# Estimates from a network trained on simulations for possibly hypothetical materials (not simulated directly)

At the ML-DFT (r2SCAN) level, Zr16Al7GaC8 [Cmce] shows a reflectivity at the dip of 44.7 %.
At the ML-DFT (r2SCAN) level, La12Ir6Sn [Cm] shows a reflectivity at the dip of 43.2 %.
According to ML-DFT (r2SCAN), Ag5Sn5Pd2 [R-3c] has a reflectivity at the dip of 66.4 %.
At the ML-DFT (r2SCAN) level, CaLaTaFe7 [P4mm] shows a reflectivity at the dip of 51.3 %.
At the ML-DFT (r2SCAN) level, Cr2RuRh9 [P4/mmm] shows a reflectivity at the dip of 69.2 %.
According to ML-DFT (r2SCAN), Ba4Ca8La3YAg12Pd4 [Cmmm] has a reflectivity at the dip of 39.2 %.
At the ML-DFT (r2SCAN) level, Ca11Mg3In6Ga8Au6 [P4/nmm] shows a reflectivity at the dip of 55.8 %.
According to ML-DFT (r2SCAN), Fe2CoNi5Al4 [Cmce] has a reflectivity at the dip of 46.8 %.
According to ML-DFT (r2SCAN), Y3Au2Al4 [C2/m] has a reflectivity at the dip of 39.4 %.
According to ML-DFT (r2SCAN), Ba2SiN2 [Cmce] has a reflectivity at the dip of 16.8 %.
At the ML-DFT (r2SCAN) level, Hf4AuInC2 [P-6m2] shows a reflectivity at the dip of 37.9 %.
At the ML-r2SCAN+rVV10 level, V11Cu3TeSe16 [Pm] shows a reflectivity at the dip of 31.0 %.